A fitted model's guesses for materials that may not exist (not simulated directly).

formula  symmetry  case  functional  remark  result
a-S40Sn15Te45  -  -  ML-r2SCAN with HSE06's shift  a learned potential made the glass; this method failed a lab check  predicted E_g (Tauc) 0.64 eV
rhombohedral Cs2BiNbO6  R-3  -  ML-r2SCAN meta-GGA  -  modulus of rigidity (G) 39.3 GPa
Zn5SeS4  I-4m2  P on Se's site, in the growth that favours it most  ML-r2SCAN with HSE06 band edges  further charges may be stable  formation energy with the Fermi level at midgap 0.35 eV
rhombohedral Mn2GeTe4  R-3m  neutral Te vacancy, Te-rich  ML-r2SCAN+rVV10  -  formation enthalpy 1.34 eV
PtAl2 on Si (111), with segregated Pt  -  -  ML-r2SCAN with HSE06 band edges  this method failed a lab check  φ_Bn 0.66 eV
cubic AlCo3  Pm-3m  (211) surface plane  ML-r2SCAN meta-GGA  -  workfunction 4.52 eV
Sc3Hf2N4  P-3m1  (11-20) surface  ML-r2SCAN meta-GGA  -  surface formation energy 1.76 J m-2
orthorhombic GeOF2  Pca21  substitutional N impurity at the O site  ML-HSE06 hybrid DFT  further charges may be stable  (+1/0) thermodynamic transition level above the valence band edge 1.51 eV
tetragonal SrRu2Ga2B  P4/mmm  -  ML-r2SCAN meta-GGA  -  plasma frequency ω_p 3.63 eV
cubic Cs2LiY(BH4)6  Fm-3  -  ML-DD-RSH-CAM with spin-orbit coupling  -  predicted band-gap energy 8.76 eV
ZrTa2ZnTc4  P-1  -  ML-r2SCAN+rVV10  -  modulus of rigidity (G) 98 GPa
hexagonal Sc5Ge3 (0001)/rhombohedral InSe (0001)  -  -  ML-r2SCAN+rVV10 with HSE06 band edges  this method failed a lab check  φ_Bn 0.73 eV